In place of calculations or measurements, all entries below give a machine-learned model's estimate of what the named method would yield. Some random noise has been added.

The separation energy per unit area (after relaxation, impurity kept on the side that minimizes the energy) that surrogate r²SCAN+rVV10 assigns to Ru (0001) on Ta₂C (01-12) (anti-CdI2 structure) with P at an areal density of 7.7 nm^-2 between them (remark: this method has passed no lab check, and failed one on pairs that react) is 3.60 J/m².
Result for Al_i-S_i in diamond-cubic Ge, surrogate HSE06 hybrid DFT level, complex binding energy (positive means attraction) for neutral defects: about 1.2 eV.
We consider the Zn-on-Si substitution at the interface between Pb and Si (110) (remark: an idealized interface), for which the surrogate r2SCAN meta-GGA segregation energy (energy change on moving the dopant from inside the semiconductor to its most stable interface site) is about -1.8 eV.
We consider a complex of a substitutional Se dopant and a substitutional Ca dopant in diamond cubic Si (Fd-3m, No. 227), for which the surrogate HSE06 hybrid DFT binding energy (positive if they attract) (between neutral defects) is 2.6 eV.
In the case of the nickel-hydrogen pair (Ni_i–H_O) in Cu2O (Pn-3m, no. 224), the pairing energy (energy cost of separating the pair) for neutral pair from neutral constituents from surrogate HSE06 hybrid DFT is 1.0 eV.
In the surrogate r2SCAN meta-GGA description of the Fe_i defect at the junction of amorphous HfO₂ and Si (001) (remark: an idealized interface; a learned potential made the glass), the minimum segregation energy (interface minus semiconductor interior, at the most favourable site) is about -0.2 eV.
For reference, the surrogate r2SCAN meta-GGA interface segregation energy (referenced to the dopant inside the semiconductor, negative if the best interface site attracts it) for a single Ta interstitial placed at the K-on-Si (001) interface (remark: an idealized interface) is -1.0 eV.
In the surrogate r²SCAN+rVV10 description of the interface between In (101) and Al-terminated AlB₂ (0001) (aluminium diboride structure) containing 8.6e14 S atoms per square centimetre (remark: this method has passed no lab check, and failed one on pairs that react), the relaxed separation work (lower of the values for leaving the impurity on the film or on the substrate) is about 0.3 J/m².
Note on a defect pair of substitutional Be on the Sr site and a Zr interstitial defect in antiferrodistortive SrTiO3: association energy (energy cost of separating the pair) for neutral defects with surrogate HSE06 hybrid DFT is 3.8 eV.
For a system consisting of Au (001) on Ru-terminated RuSi (111) (caesium chloride structure) with H at 11.1 atoms per nm² trapped beneath the film (remark: not checked against measurements), the surrogate r2SCAN meta-GGA relaxed work of separation is 1.1 J/m².
As for the W (110)/LaAlO₃ (10-14) (rhombohedral perovskite structure) interface with an amount of S equivalent to 1/2 ML (remark: not checked against measurements), the relaxed work of separation with surrogate r2SCAN meta-GGA comes out at 0.3 J/m².
The association energy for neutral pair from neutral constituents (isolated defects minus complex) obtained with surrogate HSE06 hybrid DFT for substitutional silicon on the oxygen site neighboring a gold interstitial in tetragonal SnO is 0.56 eV.
The surrogate HSE06 hybrid DFT value of the total cluster binding energy for a vacancy decorated with one Bi and three C on adjacent substitutional sites in diamond cubic elemental silicon (remark: all defects neutral) is 3.88 eV.
We consider the Taᵢ–Sb_Ce pair in fluorite CeO₂, for which the surrogate HSE06 hybrid DFT binding energy (positive if they attract) (between neutral defects) is 2.10 eV.
